Machine-learning estimates, not calculations

With ML-predicted r2SCAN+rVV10, we obtain for Al3Sc(111) on CoSi(001) (FeSi structure) (remark: this method has passed no lab check, and failed one on pairs that react) a reversible work per unit area to separate the interface into two free surfaces of 3.01 J/m². Calculations on Pd₃B (110) (Pnma) on a MgWO₄ (010) (P2/c) substrate with ML-predicted r2SCAN+rVV10 (remark: this method failed a lab check: work of separation) yield a work per unit area to separate the interface into two free surfaces of 0.98 J/m².